Surrogate-model predictions

aluminum arsenide (100)/BST50(110) [perovskite (100)] interface
functional: estimated r2SCAN+rVV10
work of separation: 1.79 J/m²

barium(110) bonded to titanium monoboride (210)
functional: estimated r2SCAN+rVV10
remark: this method has passed no lab check, and failed one on pairs that react
work of separation: 1.76 J/m²

Im-3m Nb(110) on C2/m In2Si2O7(010)
functional: estimated r2SCAN+rVV10
remark: this method failed a lab check: work of separation
work of separation: 2.76 J/m²

body-centered cubic tungsten(110)/barium tritelluride (100) interface
functional: estimated r2SCAN+rVV10
remark: this method failed a lab check: work of separation
work of separation: 2.69 J/m²

Zr5Ge3(10-10)/chromium tetraboride (101) interface
functional: estimated r2SCAN+rVV10
work of separation: 3.78 J/m²

titanium carbide (100)/boron phosphate (100) interface
functional: estimated r2SCAN+rVV10
remark: this method failed a lab check: work of separation
work of separation: 0.37 J/m²

tantalum nitride (10-10) [P-6m2]/copper dialuminide (101) interface
functional: estimated r2SCAN+rVV10
work of separation: 2.15 J/m²

silver zinc tin sulfide (110)/zirconium disulfide (0001) interface
functional: estimated r2SCAN+rVV10
work of separation: 0.3 J/m²